Every entry in this file is a machine-learned estimate of what the listed functional would return, not a calculated or measured result. Some random noise has been added.

The best-site segregation energy that estimated r2SCAN assigns to TaB₂ (AlB2 type) on Si(110) with the tin-on-Si substitution at the interface (remark: an idealized interface) is about -0.9 eV.
Estimated r²SCAN+rVV10 relaxed separation work for PtCoO₂(011̄2) covered first with an amount of sulfur equivalent to 1/2 ML and then with CuPd(110) (remark: this method has passed no lab check, and failed one on pairs that react): 1.21 J/m2.
The binding energy of the complex (neutral pair from neutral constituents, positive if bound) that estimated HSE06 assigns to the (H_Si + Ni_Si) complex in zinc-blende Si0.5Ge0.5 (F-43m, alloy with ordered site occupancy) is about 0.7 eV.
Note that the estimated r²SCAN+rVV10 interfacial work of separation (both surfaces relaxed, impurity retained by the one that binds it more strongly) for LaInO₃(100) coated with Ni(111), with 13.8 atoms/nm² of boron at the boundary (remark: this method failed a lab check: a work of adhesion's change between two substrates) is 2.1 J/m2.
For the complex formed by C incorporated on the O sublattice and Bi incorporated on the O sublattice (C_O–Bi_O) in cassiterite (tin dioxide), the binding energy Eb for neutral defects (isolated defects minus complex) expected from estimated HSE06 is 2.2 eV.
The binding energy E_b (> 0 is attractive) for neutral pair from neutral constituents that estimated HSE06 assigns to a manganese–fluorine defect pair (Mn_Si–F_i) in diamond cubic silicon is 0.7 eV.
Estimated binding energy (positive if they attract) (between neutral defects) for a pair made of a Nb interstitial defect and substitutional F on the O site (Nb_i–F_O) in ZrSiO4 (No. 141) (estimated HSE06): -0.60 eV.
The relaxed separation energy per unit area that estimated r²SCAN+rVV10 assigns to the Cr(110)/LiTaO₃(101̄0) boundary decorated with a sheet density of 1.2e15 hydrogen atoms per cm² (remark: this method failed a lab check: a work of adhesion's change between two substrates) is 0.85 J/m2.
Within estimated HSE06, the pairing energy (energy released on pairing) for neutral defects for the B-H pair (B_{i}–H_{i}) in zinc-blende Si0.5Ge0.5 (modeled as an ordered alloy) comes to about 2.72 eV.
Estimated r²SCAN+rVV10 predicts the impurity-modified work of separation for an interface holding boron impurities at 6.6e14 cm⁻² between Zn(0001) and LaScO₃(100) (remark: this method failed a lab check: a work of adhesion's change between two substrates) to be 1.4 J/m2.
Estimated r2SCAN puts the minimum segregation energy (interface minus semiconductor interior, at the most favourable site) for the antimony-on-Si substitution in the interfacial region of HfTiO₄/Si(001) (remark: an idealized interface; a learned potential made the glass) at -0.2 eV.
Density functional theory with estimated HSE06 puts the E_bind (positive means attraction) for neutral defects for the S-F pair (S_O–Fᵢ) in anatase (TiO₂) at about 0.5 eV.
The estimated HSE06 number for the total neutral-cluster binding energy of a vacant site bordered by one N and three As in substitutional positions in Si-I is 8.0 eV.
Checked the estimated HSE06 binding energy (positive if they attract) (between neutral defects) for cadmium-site barium complexed with cadmium-site copper in zinc-blende cadmium telluride and got about 0.6 eV.
